Surrogate-model predictions

{"compound": "zinc blende indium monophosphide", "system": "Cr-Y pair (Cr_i–Y_In)", "method": "ML-DFT-HSE06", "binding energy (positive if they attract) (Y_In(0) + Cr_i(0) → Y_In–Cr_i(0)) [eV]": 0.16}
{"compound": "4H-carborundum", "system": "vacancy-Bi pair (V_C–Bi_Si)", "method": "estimated DFT-HSE06", "binding energy (positive if they attract) (Bi_Si(+1) + v_C(+1) → Bi_Si–v_C(+2)) [eV]": 1.61}
{"compound": "m-hafnium(IV) oxide", "system": "vacancy-B pair (V_O–B_Hf)", "method": "ML-DFT-HSE06", "remark": "shallow levels aren't counted", "transition level above valence band (-2/-3) [eV]": 5.31}
{"compound": "zinc blende ZnTe", "system": "Te-Mg pair (Te_i–Mg_Zn)", "method": "surrogate DFT-HSE06", "binding energy (positive if they attract) (Mg_Zn(0) + Te_i(0) → Mg_Zn–Te_i(0)) [eV]": 0.28}
{"compound": "aluminum(III) oxide", "space_group": "C2/m, no. 12", "system": "migration of the S interstitial, θ-phase, q=+2", "method": "ML-estimated DFT-r2SCAN", "migration barrier [eV]": 0.84}
{"compound": "gallium mononitride", "space_group": "P6_3mc, no. 186", "system": "migration of the Cr interstitial, wurtzite, q=0", "method": "ML-DFT-r2SCAN", "migration barrier [eV]": 1.55}
{"compound": "magnesium monoxide", "space_group": "Fm-3m, no. 225", "system": "migration of the Ti interstitial, rock-salt, q=0", "method": "surrogate DFT-r2SCAN", "migration barrier [eV]": 0.96}
{"compound": "ceria (ceric oxide)", "system": "Sn-Mg pair (Sn_Ce–Mg_Ce)", "method": "estimated DFT-HSE06", "remark": "shallow levels aren't counted", "transition level above valence band (0/-2) [eV]": 1.21}
{"compound": "c-diindium trioxide", "system": "Zr-Mn pair (Zr_In–Mn_In)", "method": "ML-DFT-HSE06", "remark": "shallow levels aren't counted", "transition level above valence band (+2/+1) [eV]": 1.1}
{"compound": "β-gallium sesquioxide", "space_group": "C2/m, no. 12", "system": "W-N pair (W_Ga–N_O)", "method": "surrogate DFT-HSE06", "binding energy (positive if they attract) (N_O(0) + W_Ga(+2) → N_O–W_Ga(+2)) [eV]": 1.51}
{"compound": "α-quartz silicon(IV) oxide", "space_group": "P3_221, no. 154", "system": "N-Al pair (N_O–Al_Si)", "method": "estimated DFT-HSE06", "remark": "shallow levels aren't counted", "transition level below conduction band (+2/+1) [eV]": 6.88}
{"compound": "HfSiO4", "space_group": "I41/amd", "system": "C migration by the interstitial mechanism, zircon-type, charge +2", "method": "ML-DFT-HSE06", "migration barrier [eV]": 1.85}
{"compound": "trisilicon tetranitride", "space_group": "P6_3/m, no. 176", "system": "vacancy-assisted diffusion of substitutional C on N sites, β-phase, q=0", "method": "surrogate DFT-r2SCAN", "migration barrier [eV]": 5.04}
{"compound": "fluorite calcium difluoride", "system": "Li-F pair (Li_i–F_i)", "method": "estimated DFT-HSE06", "remark": "shallow levels aren't counted", "transition level above valence band (+1/0) [eV]": 1.3}
{"compound": "ordered Hf0.5Zr0.5O2", "space_group": "Pc, no. 7", "system": "Y-N pair (Y_Zr–N_O), long-range-ordered alloy", "method": "ML-DFT-HSE06", "remark": "shallow levels aren't counted", "transition level below conduction band (+4/+3) [eV]": 4.33}
{"compound": "Cu2O", "space_group": "Pn-3m", "system": "Ru migration by the interstitial mechanism, cuprite, charge +4", "method": "estimated DFT-HSE06", "migration barrier [eV]": 1.11}